{"formula": "CsInTe2", "sg": "P63/mmc", "xc": "ML-r2SCAN+rVV10", "electron effective mass [electron masses]": 0.33}
{"formula": "melt-quenched amorphous Ge18Sb5Se2Si17Te58", "xc": "an ML model of a learned potential", "density [g/cm³]": 4.78}
{"formula": "MnNi4(131)", "sg": "Cmmm", "xc": "ML-r²SCAN", "work function [eV]": 4.76}
{"formula": "I-42d CdSiAs2(110) on C2 BaTi2O5(10-1)", "xc": "ML-r2SCAN+rVV10 with HSE06 band edges", "valence offset (film less substrate) [eV]": 2.73}